1. Sr(111) on TaN-ended Ta2N(10−11) (ε-Fe2N structure): ML-r²SCAN+rVV10 (remark: this method failed a lab check) work of separation 1.68 J/m²
2. N5Y6(201) (space group #12): ML-r²SCAN surface energy 1.44 J/m²
3. trigonal Se(10-10)/orthorhombic Si2N2O(100) interface, lattice match 2: ML-r²SCAN+rVV10 with HSE06 band edges valence offset (film less substrate) 2.40 eV
4. Zr6CoZn5 (space group Immm): ML-r²SCAN plasma frequency 2.02 eV